# Output of a DFT surrogate for possibly hypothetical materials

[ML-HSE06 + spin-orbit coupling] interface of GaAs₀.₄₃₇₅Sb₀.₅₆₂₅ with InAs₀.₃₁₂₅P₀.₆₈₇₅ (substrate: InP(001)) (remark: this method failed a lab check): CBO (InAs₀.₃₁₂₅P₀.₆₈₇₅ relative to GaAs₀.₄₃₇₅Sb₀.₅₆₂₅) = -0.33 eV
[ML-r2SCAN meta-GGA] Ge₃Mg₂O₈ (C2/m), (0 1 0) facet: surface energy σ = 1.31 J m-2
[ML-r²SCAN on a learned potential's paths] Th2S (P63/mmc), S migration by the vacancy mechanism, path: the easiest: migration energy = 2.46 eV
[ML-r²SCAN and r²SCAN+rVV10] AlTe₂Tl (I-42d): high-frequency dielectric constant ε_∞ = 8.9
[ML-r²SCAN+rVV10] monolayer PdSe₂/Pb(110): unrelaxed separation energy per unit area = 0.53 J m-2
[ML-r2SCAN meta-GGA] Ir₂PdSc₆ (P-3m1), v_Sc⁰ center, Sc-rich: defect formation energy = 1.44 eV
[ML-r2SCAN meta-GGA] RuS₃Zr₂ (C2/m): intrinsic resistivity at 300 K = 159 uOhm cm
[ML-r2SCAN meta-GGA] FKSe₂Zr (P2₁/m), (1 1 -1) facet: surface energy σ = 0.25 J m-2
[ML-r²SCAN+rVV10] amorphous Mo53Ba35Cr12 oxide (remark: a learned potential made the glass): density = 5.05 g/cc
[ML-HSE06 hybrid DFT] Mg₂O₃Zn (P-3m1), Oᵢ center (remark: further charges may be stable): (1+/0) CTL above the VBM = 0.64 eV
[an ML model of a learned potential] amorphous Si16Ga14Se57S13: density = 3.51 g/cc
[ML-HSE06 hybrid DFT] Ba₂S₄Ti (P2₁/m), Ta_Ti center (remark: further charges may be stable): (1+/0) CTL above the VBM = 2.81 eV
[ML-r²SCAN+rVV10] Mn₂O₁₀Se₃ (Cmc2₁) (remark: without LO-TO splitting): top zone-centre optical mode = 926 cm⁻¹
[ML-r²SCAN+rVV10] Ba3PtSe2 (Immm): isotopically pure average lattice thermal conductivity at 300 K (r2SCAN, BTE) = 3.8 W m-1 K-1
[an ML model of a learned potential] Te₀.₇₆Si₀.₂₄ glass: density = 4.63 g/cc
[ML-HSE06 + spin-orbit coupling] MgSe/In0.6875Al0.3125As on In0.875Al0.125As(001) (remark: this method failed a lab check): CBO (In₀.₆₈₇₅Al₀.₃₁₂₅As relative to MgSe) = -0.84 eV